# Neural-network predictions for materials that may not exist (not calculations)

Within ML-r²SCAN with HSE06 band edges, N_O in rhombohedral In3GaO6 (R-3, #148) (under the most favorable growth conditions for the defect) (remark: further charges may be stable) is found to have a defect formation enthalpy with the Fermi energy at midgap of 2.9 eV.

orthorhombic Bi3GaO6 (Cmc2_1, #36) was studied in ML-r²SCAN+rVV10, where its low-frequency dielectric constant equals 42.

The (211) surface of Cu3VS4 (P-43m) (from the bulk band edges) was studied in ML-r²SCAN+rVV10, where its E_vac − E_VBM equals 4.9 eV.

The (110) surface of MgIrO4 (Pnc2) was studied in ML-r2SCAN, where its surface formation energy equals 1.2 J m⁻².

SmCrOS2 (C2/m) was studied in ML-r2SCAN, where its mh* equals 0.7 m_0.

Within an ML model of a dielectric-dependent hybrid+SOC, a SrSnO3/CaHf0.5Ti0.5O3 heterostructure, (001) orientation, at the in-plane lattice constant of La0.5Y0.5ScO3 (remark: this method failed a lab check) is found to have a conduction band discontinuity ΔEc (positive if higher in the second layer) of 0.8 eV.

Within ML-HSE06, Se_Zn in cubic Zn4TeSe3 (P-43m, #215) (remark: further charges may be stable) is found to have a transition level ε(0/+) measured from the VBM of 0.4 eV.

Within ML-r2SCAN, the (112) surface of ScAgGe (I4/mmm) is found to have a r²SCAN adsorption energy of CO of -1.1 eV.